GaSc/a-SiO2 gate stack | ML-DFT (r2SCAN) (remark: a learned potential made the glass) | work per unit area to separate the interface without relaxation 2.22 J m-2
orthorhombic K3LuSi3O9 in Pmn21, #31, (230) facet, from the bulk band edges | ML-DFT (r2SCAN) | E_vac − E_VBM 5.78 eV